Estimates for ideal, clean interfaces

estimated r2SCAN+rVV10 run on Fm-3m ZrN(100) on C2/c GdNbO4(110) (remark: this method failed a lab check: work of separation) finished: separation work = 1.37 J/m2
estimated r2SCAN+rVV10 run on cubic ZnSe (111)A with a hexagonal Ti (0001) overlayer (remark: this method failed a lab check: work of separation) finished: separation work = 2.35 J/m2
estimated r2SCAN+rVV10 run on cubic Nb (100) with a tetragonal TiH2 (112) overlayer finished: separation work = 2.79 J/m2
estimated r2SCAN+rVV10 run on Zn (0001)/LaAlO3 (10−14) interface (remark: this method failed a lab check: a work of adhesion's change between two substrates) finished: ideal work of separation (W_sep) = 0.81 J/m2
estimated r2SCAN+rVV10 run on hexagonal CaP (10-10) with a cubic Rb2S (110) overlayer finished: separation work = 1.03 J/m2
estimated r2SCAN+rVV10 run on Tl (0001)/SrF2 (111) interface (remark: this method failed a lab check: a work of adhesion's change between two substrates) finished: ideal work of separation (W_sep) = 0.3 J/m2
estimated r2SCAN+rVV10 run on Na (110)/α-cristobalite-type SiO2 (111) interface (remark: this method failed a lab check: a work of adhesion's change between two substrates) finished: ideal work of separation (W_sep) = 1.14 J/m2
estimated r2SCAN+rVV10 run on hexagonal Ba4Ta2O9 (0001) with a SiC (111)A [F-43m] overlayer finished: separation work = 0.76 J/m2
estimated r2SCAN+rVV10 run on tetragonal TiAl (101) with a cubic TiTc (110) overlayer finished: separation work = 4.6 J/m2
estimated r2SCAN+rVV10 run on hexagonal Ti (10-10) with a tetragonal TiAl (001) overlayer finished: separation work = 4.32 J/m2
estimated r2SCAN+rVV10 run on tetragonal Co2B (110) with a tetragonal NbRu (110) overlayer finished: separation work = 5.54 J/m2
estimated r2SCAN+rVV10 run on monoclinic V2O5 (001) with a cubic Sc3InN (111) overlayer (remark: this method failed a lab check: work of separation) finished: separation work = 3.92 J/m2
estimated r2SCAN+rVV10 run on SiO2 (100) [I-42d] with an orthorhombic BaMgF4 (010) overlayer finished: separation work = 1.38 J/m2
estimated r2SCAN+rVV10 run on rhombohedral GaF3 (10-14) with a cubic LiZnP (110) overlayer finished: separation work = 1.11 J/m2
estimated r2SCAN+rVV10 run on orthorhombic GeAsSe (001) with an orthorhombic LaBO3 (101) overlayer finished: separation work = 0.36 J/m2
estimated r2SCAN+rVV10 run on rhombohedral InF3 (11-20) with a tetragonal MnAl (001) overlayer (remark: this method failed a lab check: work of separation) finished: separation work = 2.28 J/m2
estimated r2SCAN+rVV10 run on monoclinic Al2O3 (100) with a tetragonal Ga2AsP (001) [zincblende (100)] overlayer finished: separation work = 0.53 J/m2
estimated r2SCAN+rVV10 run on orthorhombic VB (010) with a hexagonal PdTe (0001) overlayer finished: separation work = 3.62 J/m2
estimated r2SCAN+rVV10 run on I41/amd MoB(001) on P21/c Co2Al9(001) finished: separation work = 4 J/m2
estimated r2SCAN+rVV10 run on Be (0001)/WSi2 (101) interface (remark: this method has passed no lab check, and failed one on pairs that react) finished: ideal work of separation (W_sep) = 2.84 J/m2
estimated r2SCAN+rVV10 run on cubic Ca3SnO (100) with a tetragonal Mo2N (001) overlayer (remark: this method failed a lab check: work of separation) finished: separation work = 1.07 J/m2
estimated r2SCAN+rVV10 run on Be (0001)/Si-terminated Mo5Si3 (110) interface (remark: this method has passed no lab check, and failed one on pairs that react) finished: ideal work of separation (W_sep) = 2.26 J/m2
estimated r2SCAN+rVV10 run on monoclinic Ba2Bi2O5 (100) with a cubic NdTe (100) overlayer (remark: this method failed a lab check: work of separation) finished: separation work = 0.87 J/m2
estimated r2SCAN+rVV10 run on cubic BAs (111)B with an orthorhombic Zr3AlN (001) overlayer (remark: this method failed a lab check: work of separation) finished: separation work = 2.98 J/m2